Crystal & Symmetry & System & Functional & Result \\
\hline
monoclinic ZnSeF & C2 & at 300 K & ML-r2SCAN & isotopically pure lattice thermal conductivity 2.3 W/(m·K) \\
orthorhombic TlPbPS$_{4}$ & Pnma & temperature: 300 & ML-r2SCAN+rVV10 & mean κ$_{lat}$ at 300 K with no phonon–isotope scattering (r2SCAN phonon BTE) 0.4 W/(m·K) \\
RbBaSnF7 & Imm2 & at 300 K & ML-r2SCAN & isotopically pure lattice thermal conductivity 0.8 W/(m·K) \\
cubic TaMnIrGa & F$\bar{4}$3m & at 300 K & ML-r2SCAN & isotopically pure lattice thermal conductivity 16 W/(m·K) \\
SnZnF6 & R-3 & at 300 K & ML-r2SCAN+U & isotopically pure lattice thermal conductivity 5 W/(m·K) \\
tetragonal Li$_{2}$CuNbS$_{4}$ & I$\bar{4}$ & at 300 K & ML-r2SCAN & isotopically pure lattice thermal conductivity 4 W/(m·K) \\
monoclinic Tl$_{2}$AuCdScTe$_{4}$ & C2/m & - & ML-r2SCAN & mean κ$_{lat}$ at 300 K with no phonon–isotope scattering (r2SCAN phonon BTE) 0.4 W/(m·K) \\
tetragonal Tl$_{2}$GeS$_{3}$ & I$\bar{4}$c2 & temperature: 300 & ML-r2SCAN+rVV10 & mean κ$_{lat}$ at 300 K with no phonon–isotope scattering (r2SCAN phonon BTE) 0.4 W/(m·K) \\